A fitted model's guesses for real and hypothetical materials (not simulated directly).

With ML-r²SCAN0, we obtain for SrLi$_{2}$Ca$_{3}$O$_{10}$ [P2$_{1}$/c, monoclinic] (remark: without LO-TO splitting) a maximum zone-center phonon frequency (no LO-TO splitting) of 995 1/cm.
With ML-r²SCAN+U, we obtain for P4O7 [P21/c] (remark: without LO-TO splitting) a maximum zone-center phonon frequency (no LO-TO splitting) of 1251 1/cm.
With ML-PBE0, we obtain for 6H-perovskite Ba$_{3}$ZnRu$_{2}$O$_{9}$ (remark: without LO-TO splitting) a maximum zone-center phonon frequency (no LO-TO splitting) of 776 1/cm.
With ML-r²SCAN+rVV10, we obtain for AlAg$_{2}$Se$_{6}$S$_{3}$ [Amm2, orthorhombic] (remark: without LO-TO splitting) a maximum zone-center phonon frequency (no LO-TO splitting) of 451 1/cm.
With ML-PBE0, we obtain for Ca2HfCdSnO7 [P-1] (remark: without LO-TO splitting) a maximum zone-center phonon frequency (no LO-TO splitting) of 725 1/cm.
Calculations on ScGa16As17 [Cmc21] with ML-r2SCAN (remark: without LO-TO splitting) yield a maximum zone-center phonon frequency (no LO-TO splitting) of 296 1/cm.
With ML-r²SCAN+rVV10, we obtain for MoReS3Cl [P-1] (remark: without LO-TO splitting) a maximum zone-center phonon frequency (no LO-TO splitting) of 465 1/cm.
Calculations on Sc$_{5}$HfZr$_{2}$ [Pbam, orthorhombic] with ML-r2SCAN (remark: without LO-TO splitting) yield a maximum zone-center phonon frequency (no LO-TO splitting) of 222 1/cm.